A fitted model's guesses for possibly hypothetical materials:

Cs1 Ge2 Ru2 (No. 139), (001)-oriented surface; ML-RPBE; adsorption energy of H by RPBE 0.04 eV